ML-r2SCAN with HSE06 band edges predicts that a H monovacancy in Ca₂Al₃O₈H₃ (Cmce) (at the allowed chemical potentials that minimize its formation energy) (remark: further charges may be stable) has a formation energy with Fermi level in mid gap of 0.89 eV.
ML-r2SCAN gives CuLa₅ (Pmm2) a plasma frequency of 2.52 eV.
ML-r2SCAN gives Ir on a GaAs(001) substrate an interface energy of 1.11 J/m².
ML-r2SCAN+U predicts that Mn₂FrF₆ (Fd3̄m) has a plasma frequency of 1.57 eV.
ML-r2SCAN predicts that a CdNb gate electrode on a-HfSiO₄ (remark: a learned potential made the glass; this method failed a lab check) has an effective work function of 3.98 eV.
ML-PBEsol predicts that KTi4Mo2N7 (P-3m1) has a shear modulus of 131 GPa.
ML-r2SCAN+rVV10 predicts that Zr₃Ca₄GeN₈ (P1̄) has a predicted band gap of 1.26 eV.
ML-HSE06 predicts that the (111̄) surface plane of CaHg₂F₄ (P2₁/c) (from the bulk band edges) has an ionization energy of 7.08 eV.
ML-HSE06 predicts that a C substitutional on O in triclinic magnesium pyroborate (remark: further charges may be stable) has a transition level above valence band (0/-1) of 3.01 eV.
an ML model of a dielectric-dependent hybrid+SOC gives the Sr₀.₅Ca₀.₅Hf₀.₂₅Sn₀.₇₅O₃/LaScO₃ heterojunction, strained to SrZrO₃ (001) (remark: this method failed a lab check) an electron barrier from the first layer into the second of 1.66 eV.
ML-r2SCAN gives Ca4AuSb3 (C2/c) a static dielectric constant of 22.0.
ML-r2SCAN gives AcTiO2N (Pc) an electronic permittivity by r2SCAN of 7.12.